Approximate values from a learned model for possibly hypothetical materials:

ML-r2SCAN gives the hexagonal TmMgGe (10-10) surface (P6_3/mmc, hexagonal) a WF of 3.32 eV.

ML-r2SCAN gives the hexagonal Y6IrGe2 (10-10) surface (P-62m, hexagonal) a WF of 2.92 eV.

ML-r2SCAN gives the (114) surface of IrMg (P4/nmm) a WF of 3.84 eV.

ML-r2SCAN gives the trigonal Zr6O (20-21) surface (P-31m, trigonal) a WF of 3.35 eV.

ML-r2SCAN predicts that the orthorhombic Hf2WAl (001) surface (Pmma, orthorhombic) has a WF of 4.36 eV.

ML-r2SCAN predicts that the tetragonal La3Al2Fe3Si7 (112) surface (I4_1/acd, tetragonal) has a WF of 3.57 eV.

ML-r2SCAN predicts that the rhombohedral CoNiS4 (10-11) surface (R-3m, rhombohedral) has a WF of 5.64 eV.

ML-r2SCAN predicts that the cubic YScZn2 (100) surface (Fm-3m, cubic) has a WF of 3.83 eV.